Learned estimates of DFT results for real and hypothetical materials (not calculations).

Be (0001)/Si2N2O (110); ML-r2SCAN+rVV10 (remark: this method failed a lab check); work of separation (WoS): 1.6 J m-2
TiN (001)/ScB2 (10−11); ML-r2SCAN+rVV10 (remark: this method failed a lab check); work of separation (WoS): 1.8 J m-2
Os (0001)/NaF (001); ML-r2SCAN+rVV10 (remark: this method failed a lab check); work of separation (WoS): 0.4 J m-2
Cd(0001) on SrF2(111) (fluorite structure); ML-r2SCAN+rVV10 (remark: this method failed a lab check); work of separation (WoS): 0.4 J m-2
RuAl (110)/CaSnO3 (001); ML-r2SCAN+rVV10 (remark: this method failed a lab check); work of separation (WoS): 2.3 J m-2
Rh (111)/B-ended YB2 (0001); ML-r2SCAN+rVV10 (remark: this method failed a lab check); work of separation (WoS): 5.6 J m-2
TiN (001)/Si-ended La2SiO5 (010); ML-r2SCAN+rVV10 (remark: this method failed a lab check); work of separation (WoS): 1.0 J m-2
Mg(0001) on AlN(11−20) (wurtzite structure); ML-r2SCAN+rVV10 (remark: this method failed a lab check); work of separation (WoS): 1.3 J m-2
K (110)/InTaO4 (−111); ML-r2SCAN+rVV10 (remark: this method failed a lab check); work of separation (WoS): 1.0 J m-2
La (001)/SnO2 (110); ML-r2SCAN+rVV10 (remark: this method failed a lab check); work of separation (WoS): 3.7 J m-2
TiN (001)/HfC (110); ML-r2SCAN+rVV10 (remark: this method failed a lab check); work of separation (WoS): 2.9 J m-2
Sb (0001)/BaO-ended BaSnO3 (001); ML-r2SCAN+rVV10 (remark: this method failed a lab check); work of separation (WoS): 0.3 J m-2
RuAl (110)/V-ended V3Si (111); ML-r2SCAN+rVV10 (remark: this method failed a lab check); work of separation (WoS): 4.3 J m-2
Zn(0001) on Mo2C(111) (ζ-Fe2N structure); ML-r2SCAN+rVV10 (remark: this method failed a lab check); work of separation (WoS): 2.7 J m-2
Cr(110) on B-ended TaB2(0001) (aluminium diboride structure); ML-r2SCAN+rVV10 (remark: this method failed a lab check); work of separation (WoS): 4.6 J m-2
Ta (110)/LiTaO3 (11−20); ML-r2SCAN+rVV10 (remark: this method failed a lab check); work of separation (WoS): 2.5 J m-2